Estimated by a model fitted to DFT

Crystal; Functional; Remark; Work of separation [J/m²]
trigonal Ti6O (10-10)/monoclinic lanthanum disilicate (001); estimated r2SCAN+rVV10; this method failed a lab check: work of separation; 1.84